P42/mnm RuO2(110) on I41/amd ScVO4(110)
functional: ML-r²SCAN+rVV10
remark: this method failed a lab check
ideal work of separation: 1.22 J/m2

orthorhombic AuSn4(010) on a GaAl(001) (C2/m) substrate
functional: ML-r²SCAN+rVV10
remark: this method failed a lab check
ideal work of separation: 1.07 J/m2

I4/mmm SnF4(001) on Pm-3m HoRh(110)
functional: ML-r²SCAN+rVV10
remark: this method failed a lab check
ideal work of separation: 2.60 J/m2

cubic YSb(100) on an orthorhombic RuSb2(010) substrate
functional: ML-r²SCAN+rVV10
remark: this method failed a lab check
ideal work of separation: 0.93 J/m2

hexagonal Mg(0001) on a hexagonal CuScO2(11-20) substrate
functional: ML-r²SCAN+rVV10
remark: this method failed a lab check
ideal work of separation: 1.05 J/m2

cubic V3Sn(111) on a fcc Cu(111) substrate, fit 3
functional: ML-r²SCAN+rVV10
remark: this method failed a lab check
ideal work of separation: 3.49 J/m2

hexagonal Mo2GaC(10-10) on a cubic HfRu(100) substrate
functional: ML-r²SCAN+rVV10
remark: this method failed a lab check
ideal work of separation: 3.62 J/m2

I4/mcm W2B(101) on Pca21 ZrO2(110)
functional: ML-r²SCAN+rVV10
remark: this method failed a lab check
ideal work of separation: 2.49 J/m2

B2 LiTl(110) on a rhombohedral PtTe(0001) substrate
functional: ML-r²SCAN+rVV10
remark: this method failed a lab check
ideal work of separation: 0.90 J/m2

monoclinic AlGa3N4(010) [wurtzite (11-20)] on a cubic Y2O3(110) substrate
functional: ML-r²SCAN+rVV10
remark: this method failed a lab check
ideal work of separation: 1.63 J/m2

R-3c CaCO3(10-11) on F-43m GaP(110)
functional: ML-r²SCAN+rVV10
remark: this method failed a lab check
ideal work of separation: 0.62 J/m2

tetragonal Ca2ZnN2(001) on a cubic CaTe(100) substrate
functional: ML-r²SCAN+rVV10
remark: this method failed a lab check
ideal work of separation: 0.62 J/m2